Task: estimate the ML-r2SCAN result for a neutral carbon vacancy defect in Ti7CaC8 (Fm-3m) (C-rich).
Answer: defect formation enthalpy ΔH_f -0.33 eV

Task: estimate the ML-r²SCAN+D3 result for amorphous Ge26S30Te44 (remark: a learned potential made the glass).
Answer: energy of formation per atom -0.07 eV per atom

Q: What does ML-r²SCAN+rVV10 with HSE06 band edges give for the LiYF4 (101)–Sb (0001) interface?
A: The φ_Bn is 4.47 eV.

Q: What does ML-r²SCAN+rVV10 give for a cubic RbF (100)/rhombohedral RbHoO2 (0001) stack (remark: this method failed a lab check)?
A: The work of separation W_sep is 0.21 J/m².

Task: estimate the ML-r2SCAN result for a (001)-oriented surface of BaHf2SnS6 (Pmc21).
Answer: surface energy γ 0.36 J/m²

Q: What does ML-r²SCAN with HSE06 band edges give for the ZnO (0001)/Ti3Pd5 interface (remark: this method failed a lab check)?
A: The φ_Bn is -0.73 eV.

Q: What does ML-r²SCAN+rVV10 with HSE06 band edges give for a sulfur antisite on the strontium site in SrYAgSeS2 (Cmcm) (remark: further charges may be stable)?
A: The E(0/-) - E_VBM is 0.96 eV.

Task: estimate the ML-HSE06 result for a (001)-oriented surface of BaPdF4 (I4/mcm) (from the bulk band edges).
Answer: ionization potential (IP) 8.06 eV

Task: estimate the ML-r2SCAN result for Co alloyed with Tc (T = 650 K).
Answer: Gibbs free energy of grain boundary segregation -0.24 eV

Task: estimate the ML-r2SCAN result for glassy Si0.8La0.2O1.43N0.31 (remark: a learned potential made the glass).
Answer: estimated band gap (tail states included) 3.58 eV

Task: estimate the ML-r2SCAN result for Y12Co6In (I-4).
Answer: ΔH_f -0.09 eV per atom

Task: estimate the ML-r²SCAN+U result for PbCo7F16 (I422).
Answer: shear modulus μ 30.6 GPa

Task: estimate the ML-HSE06 result for La3AuSnS7 (P63).
Answer: electronic contribution to the dielectric constant 6.63

Task: estimate the ML-r2SCAN result for PtTi3 on amorphous HfO2 (remark: a learned potential made the glass).
Answer: work of separation W_sep without relaxation 3.76 J/m²

Task: estimate the ML-r²SCAN+rVV10 result for the TiC (001)–Ta (110) interface (remark: this method failed a lab check).
Answer: work of separation W_sep 3.99 J/m²

Task: estimate the ML-r2SCAN result for melt-quenched amorphous Ta55Co30La15 (remark: a learned potential made the glass; the modulus is about 15% above a fully relaxed glass's).
Answer: modulus of elasticity 85 GPa

Q: What does ML-r²SCAN+rVV10 with HSE06 band edges give for a selenium dopant on a phosphorus site in SrIn2P2 (P63/mmc) (in the growth that favours it most) (remark: further charges may be stable)?
A: The defect formation enthalpy with the Fermi energy at midgap is 1.27 eV.

Q: What does an ML model of a dielectric-dependent hybrid+SOC give for the BaTiO3–Bi0.5La0.5GaO3 heterointerface, coherently strained to (001)-oriented SrHf0.25Ge0.75O3 (remark: this method failed a lab check)?
A: The E_v(BaTiO3) - E_v(La0.5Bi0.5GaO3) is -0.46 eV.

Task: estimate the ML-r²SCAN+rVV10 result for glassy ZnO-In2O3-Al2O3 (26 mol% In2O3 and 11 mol% Al2O3, balance ZnO) (remark: a learned potential made the glass).
Answer: mass density ρ_m 5.76 g/cm^3

Task: estimate the ML-r²SCAN+rVV10 result for a (010)-oriented surface of Li3P11 (Cm).
Answer: surface energy γ 0.66 J/m²

Q: What does ML-r2SCAN give for the (001) surface of Th2In3Si4 (Cmce)?
A: The vacuum work function is 4.04 eV.

Q: What does ML-r²SCAN+rVV10 with HSE06 band edges give for the cubic MgSe (100)/monoclinic SrNb2O6 (101) interface?
A: The E_v(MgSe) - E_v(SrNb2O6) is 2.88 eV.

Q: What does ML-r²SCAN+rVV10 give for a (0001)-oriented surface of In16Ni3PdC8 (P-3m1)?
A: The vacuum work function is 4.09 eV.

Q: What does ML-PBEsol give for Cs2Pd2Ba4P5 (I4/mmm)?
A: The bulk modulus K is 36.2 GPa.